formula	symmetry	method	energy separation ΔE to the next valence band [eV]
orthorhombic perovskite KCaF₃	-	ML-r2SCAN meta-GGA	0.000
CeSc₈Zn₈In₇Se₂₁S₃	P1̄, triclinic	ML-r²SCAN+rVV10	0.471
C21H28Cu6O3	P1	ML-r²SCAN+rVV10	0.084
CdGe₂I₆	C2/m, monoclinic	ML-r²SCAN+rVV10	0.081
Zn₃GaN₃	C2/c, monoclinic	ML-r2SCAN meta-GGA	0.017
Pb₅SnCl₁₂	C2/m, monoclinic	ML-r²SCAN+rVV10	0.661
Ba₅Yb₈Zn₄O₂₁	I4/m, tetragonal	ML-r2SCAN meta-GGA	0.002
SrY₂PtO₆	P2₁/c, monoclinic	ML-r2SCAN meta-GGA	0.016
K₄(H₃AsO₄)(HSeO₄)₂(SeO₄)	P1̄, triclinic	ML-r2SCAN meta-GGA	0.004
RbBaYBr₆	P3̄1c, trigonal	ML-r²SCAN+rVV10	0.000
Bi₄GeSe₇	P3̄m1, trigonal	ML-r²SCAN+rVV10	0.120
DyNbSe₄Br₂Cl₂	P6₃mc, hexagonal	ML-r²SCAN+rVV10	0.031
Cs₂ZnGeSe₄	I422, tetragonal	ML-r²SCAN+rVV10	0.007
IrAsSe	Pca2₁, orthorhombic	ML-r2SCAN meta-GGA	0.011
Zn2CdTe3	R-3m	ML-r²SCAN+rVV10	0.002
NaKZrF₆	P3̄1c, trigonal	ML-r2SCAN meta-GGA	0.000